Output of a DFT surrogate for possibly hypothetical materials (not first-principles results):

Calculations on CuAu(101) bonded to LaScO₃(100) with ML-r2SCAN+rVV10 with HSE06 band edges yield an electron barrier of 2.77 eV.

With ML-r2SCAN+rVV10 with HSE06 band edges, we obtain for Pt(111) bonded to LiGaO₂(100) an electron barrier of 2.29 eV.

With ML-r2SCAN+rVV10 with HSE06 band edges, we obtain for Tl(0001) on BaO-ended BaSnO3(001) (cubic perovskite structure) an electron barrier of -0.14 eV.

Calculations on Ba(110) on MgO(001) (rock salt structure) with ML-r2SCAN+rVV10 with HSE06 band edges yield an electron barrier of 2.09 eV.